All results below come from a machine-learned surrogate that estimates what the named method would give; none is a calculation or measurement. Some random noise has been added.

Note that the surrogate r2SCAN+rVV10 relaxed adhesion energy (work per area to split the interface, minimized over which surface keeps the impurity) for La(111) on fluorite-type CaF2(110) with S at an areal density of 12.9 nm^-2 trapped beneath the film (remark: this method failed a lab check: a work of adhesion's change between two substrates) is about 0.5 J/m2.
The table lists the surrogate r2SCAN relaxed adhesion energy (work per area to split the interface, minimized over which surface keeps the impurity) for a layer of Ru(0001) on a substrate of In2O3(0001) (corundum structure) with Al at a dose of 1.3e15 cm^-2 sandwiched between them (remark: not checked against measurements) as 2.4 J/m².
Within the surrogate r2SCAN approximation, the relaxed interfacial work of separation for the Zn(0001)/ζ-Fe2N-type W2C(101) boundary decorated with an amount of H equivalent to 1/4 ML (remark: not checked against measurements) takes the value 1.69 J/m².
This section concerns the Nb(110)/MgTiO3(10-14) (ilmenite structure) junction incorporating C at a dose of 1.1e15 cm^-2 (remark: not checked against measurements), whose relaxed work of separation (cost per unit area of detaching the film, with the impurity on the more favourable face) in surrogate r2SCAN is 0.1 J/m².
Surrogate HSE06 predicts the neutral-pair binding energy for an adsorbed Pd atom and Hf occupying one Te site in adjacent positions in the monolayer MoTe2 lattice to be about 1.7 eV.
Modelling diamond with substitutional Bi sitting right next to La on a host lattice site with surrogate HSE06, one finds that the pairing energy (isolated neutral defects minus neutral pair, positive if bound) is 1.6 eV.
Entry for one Au atom in an interstitial position directly beside Nb on a host lattice site in silicon: surrogate HSE06 pair binding energy (neutral charge states, negative if unbound) = about 3.33 eV.
Next is a single Pt interstitial adjacent to substitutional Br on the F site in fluorite CaF2, where surrogate HSE06 puts the binding energy (neutral pair relative to its separate neutral parts, positive if bound) at 0.74 eV.
The solute segregation energy (energy with the dopant at its preferred interface site less that with it in the semiconductor) that surrogate r2SCAN assigns to one Si atom in place of a host Ge atom at an interface site in the C49-TiSi2/Ge(111) stack (remark: an idealized interface) is 0.1 eV.
